Task: estimate the ML-HSE06 + SOC result for the germanium–AlP₀.₈₇₅As₀.₁₂₅ heterointerface, coherently strained to (110)-oriented GaP₀.₈₁₂₅Sb₀.₁₈₇₅ (remark: this method failed a lab check).
Answer: ΔEv (Ge relative to AlAs₀.₁₂₅P₀.₈₇₅) 1.74 eV